Estimated by a model fitted to DFT

film of rock-salt ThSe(100) on cubic LaSe(100) by ML-r²SCAN+rVV10 -> separation work 1.46 J/m^2
film of cubic Ni3Ge(110) on rutile IrO2(101) by ML-r²SCAN+rVV10 -> separation work 3.2 J/m^2
film of cubic Ba2MgWO6(100) on orthorhombic SrHfO3(010) by ML-r²SCAN+rVV10 -> separation work 2.87 J/m^2
film of tetragonal MoSi2(001) on cubic antiperovskite Ca3PN(110) by ML-r²SCAN+rVV10 (remark: this method failed a lab check: work of separation) -> separation work 1.22 J/m^2
P42/mnm MoO2(100) on F-43m BeS(110) by ML-r²SCAN+rVV10 (remark: this method failed a lab check: work of separation) -> separation work 1.87 J/m^2
I4/mmm VNi3(001) on I4/mcm Co2B(211) by ML-r²SCAN+rVV10 -> separation work 5.53 J/m^2
film of tetragonal CuMnAs(001) on bcc Li(110) by ML-r²SCAN+rVV10 -> separation work 2.19 J/m^2
film of cubic BaF2(111) on c-BN(111)A by ML-r²SCAN+rVV10 -> separation work 0.94 J/m^2
film of hexagonal Zr(0001) on L12 ThRh3(100) by ML-r²SCAN+rVV10 -> separation work 5.96 J/m^2
Pb(001) on IrO2(110) (rutile structure) by ML-r²SCAN+rVV10 (remark: this method has passed no lab check, and failed one on pairs that react) -> ideal work of separation (W_sep) 1.75 J/m^2
film of hexagonal Ti5Si3(0001) on A15 Cr3Si(111) by ML-r²SCAN+rVV10 -> separation work 4.36 J/m^2
film of anti-ThCr2Si2-type Gd2BiO2(101) on B2 TbMg(110) by ML-r²SCAN+rVV10 -> separation work 1.34 J/m^2
film of cubic ZrRh3(111) on trigonal Ag2BaS2(0001) by ML-r²SCAN+rVV10 (remark: this method failed a lab check: work of separation) -> separation work 1.77 J/m^2
film of rhombohedral RbTmS2(10-14) on orthorhombic GeSe(100) by ML-r²SCAN+rVV10 -> separation work 0.6 J/m^2
film of body-centered tetragonal In(101) on tetragonal AgYTe2(001) by ML-r²SCAN+rVV10 (remark: this method failed a lab check: work of separation) -> separation work 0.49 J/m^2
film of rhombohedral RbSmO2(0001) on rhombohedral Sb2TeSe2(0001) by ML-r²SCAN+rVV10 -> separation work 0.34 J/m^2
Cu(111)–Ti-ended Ti2GaC(0001) interface by ML-r²SCAN+rVV10 (remark: this method has passed no lab check, and failed one on pairs that react) -> ideal work of separation (W_sep) 4.17 J/m^2
film of orthorhombic ZrSi(001) on wurtz-stannite Cu2CdSiS4(010) by ML-r²SCAN+rVV10 (remark: this method failed a lab check: work of separation) -> separation work 1.31 J/m^2
Cmcm YGe3(010) on P-3m1 Ac2O3(01-11) by ML-r²SCAN+rVV10 (remark: this method failed a lab check: work of separation) -> separation work 1.24 J/m^2
film of hexagonal NiSb(0001) on orthorhombic OsP2(001) by ML-r²SCAN+rVV10 (remark: this method failed a lab check: work of separation) -> separation work 3.06 J/m^2
Fm-3m CdF2(110) on Cmc21 Ge2ON2(110) by ML-r²SCAN+rVV10 -> separation work 1.43 J/m^2
film of cubic PtSn2(111) on tetragonal Ir3Si(110) by ML-r²SCAN+rVV10 -> separation work 3.07 J/m^2
film of fcc Au(111) on rhombohedral Bi4Se3(0001) by ML-r²SCAN+rVV10 -> separation work 0.92 J/m^2
film of CsCl-type TmTl(111) on cubic InSb(111)A by ML-r²SCAN+rVV10 (remark: this method failed a lab check: work of separation) -> separation work 1.8 J/m^2